Ba3SrCu2Ag6Sn4Se16 (I222, No. 23) was studied in ML-r²SCAN+rVV10, where its Tr(κ_L)/3 of the isotopically pure material at 300 K (BTE, r2SCAN functional) equals 0.38 W m⁻¹ K⁻¹.

The (20-1) surface of Sr2Ga2O2Se3 (C2/m) was studied in ML-r²SCAN+rVV10, where its E_surf equals 0.51 J m⁻².

Na7SbO6 (R3) was studied in ML-r²SCANh, where its high-frequency relative permittivity equals 2.75.

Ba2BiAlTe5 (Cmc2_1, No. 36) was studied in ML-r²SCAN+rVV10, where its electron band mass equals 0.37 m₀.

Within ML-r2SCAN, Ta alloyed with F (T = 400 K) is found to have a GB segregation free energy of -1.49 eV.

Within ML-r²SCAN+rVV10 with HSE06 band edges, single-layer HfSe2 in contact with Al(100) (remark: this method failed a lab check) is found to have an electron injection barrier of 0.26 eV.

The (0001) surface of Y3Hf7Zn15Pd7Pt12 (R-3) was studied in ML-r2SCAN, where its WF equals 4.34 eV.

Within ML-r²SCAN+U, KMo2(PO4)3 (Pbcn) is found to have a hole effective mass of 6.8 m₀.

Within ML-r²SCAN with HSE06 band edges, Pd on Al's site in Al2SiO5 (Pnma) (remark: further charges may be stable) is found to have a (+1/0) thermodynamic transition level above the valence band edge of 2.17 eV.

Gd2Zn (103) (I4/mmm, No. 139) was studied in ML-r2SCAN, where its E_surf equals 1.02 J m⁻².

Li2FeB2 (P4/mbm, No. 127) was studied in ML-PBEsol, where its estimated band gap equals 0.00 eV.

Au7GaGe2 (Cmmm, No. 65) was studied in ML-r2SCAN, where its plasma energy ħω_p equals 5.39 eV.

Within ML-r2SCAN, Sr2ScInS5 (010) (Cmc2_1, No. 36) is found to have an ionization potential (IP) of 5.95 eV.

Within ML-r²SCAN+rVV10, S15H10BBrF2N2 (P-1) is found to have a hole effective mass of 7.1 m₀.

Within ML-r2SCAN, the (100) surface of CaIn4Pb5 (P4/mmm) is found to have an E_surf of 0.39 J m⁻².

Within ML-r²SCAN+U, a neutral O vacancy in MnTiSiO5 (R3m) (O-rich) is found to have an energy of formation of 5.37 eV.